Neural-network predictions for materials that may not exist (not simulated directly).

monoclinic SnB2Se2S2 (#14) was studied in ML-r²SCAN, where its hole mass equals 0.87 m_e.